Machine-learning estimates, not calculations

| compound | theory | remark | work of separation [J/m^2] |
|---|---|---|---|
| Mn5Si3-type Ti5Si3(0001)/orthorhombic TiSi(001) | ML-r2SCAN+rVV10 | - | 3.56 |
| hexagonal NbSe2(0001)/rhombohedral Ni3Se2(10-11) | ML-r2SCAN+rVV10 | - | 0.69 |
| cubic TaN(100)/CrB-type TaB(111) | ML-r2SCAN+rVV10 | - | 3.59 |
| cubic GaAs(110)/γ-Mg2GeO4(110) | ML-r2SCAN+rVV10 | - | 1.75 |
| rhombohedral KLaO2(10-14)/orthorhombic CuSbS2(001) | ML-r2SCAN+rVV10 | - | 0.64 |
| P-31c Ti3O(0001) on R-3m B6O(0001) | ML-r2SCAN+rVV10 | this method failed a lab check: work of separation | 4.77 |
| monoclinic Hf2Te(001)/L12 NbRh3(100) | ML-r2SCAN+rVV10 | - | 2.69 |
| I4/mmm TiAl3(101) on Pm-3m Cu3Au(111) | ML-r2SCAN+rVV10 | - | 3.26 |
| orthorhombic PdF4(110)/rhombohedral La4Ti3O12(0001) | ML-r2SCAN+rVV10 | - | 1.41 |
| Pm-3m LaZn(100) on Cmc21 WP2(021) | ML-r2SCAN+rVV10 | - | 3.19 |
| hexagonal YSi2(10-10)/rhombohedral KLaS2(10-14) | ML-r2SCAN+rVV10 | this method failed a lab check: work of separation | 0.64 |
| tetragonal Mo2B(101)/hexagonal HfB2(0001) | ML-r2SCAN+rVV10 | - | 5.43 |